Machine-learning estimates, not calculations

orthorhombic hafnia in No. 29, complex of Hf-site Nb and Hf-site Sc (Nb_Hf–Sc_Hf) by ML-estimated HSE06 (remark: shallow levels aren't counted) => ε(+/0) − Ev 0.56 eV
cubic yttria in No. 206, complex of Y-site P and a Be interstitial defect (P_Y–Be_i) by ML-estimated HSE06 (remark: shallow levels aren't counted) => ε(0/2-) − Ev 4.59 eV
zincblende zinc telluride, complex of Zn-site Y and a K interstitial defect (Y_Zn–K_i) by ML-estimated HSE06 (remark: shallow levels aren't counted) => ε(2+/0) − Ev 1.78 eV
2H-molybdenum disulphide, complex of Mo-site Fe and Mo-site Mn (Fe_Mo–Mn_Mo) by ML-HSE06 (remark: shallow levels aren't counted) => ε(0/-) − Ev 0.91 eV
rutile tin dioxide in No. 136, complex of antisite O on the Sn sublattice and O-site Te (O_Sn–Te_O) by ML-predicted HSE06 (remark: shallow levels aren't counted) => ε(3+/2+) − Ev 0.99 eV
4H-silicon carbide, complex of C-site Se and a vacancy on the C sublattice (Se_C–V_C) by ML-predicted HSE06 (remark: shallow levels aren't counted) => ε(0/-) − Ev 3.03 eV
alpha-aluminum oxide, complex of O-site Br and Al-site Si (Br_O–Si_Al) by ML-HSE06 (remark: shallow levels aren't counted) => ε(0/-) − Ev 7.21 eV
2H-aluminum nitride, complex of Al-site Ge and N-site Si (Ge_Al–Si_N) by ML-HSE06 (remark: shallow levels aren't counted) => ε(+/0) − Ev 1.77 eV